ML estimates for known or invented materials

Q: What does ML-DFT-r2SCAN give for Zn13Y2O16 in I4/mmm?
A: The formation energy from the elements is -1.85 eV atom⁻¹.

Q: What does ML-DFT-HSE06 give for C13H18N4S in P-1?
A: The predicted band-gap energy is 3.83 eV.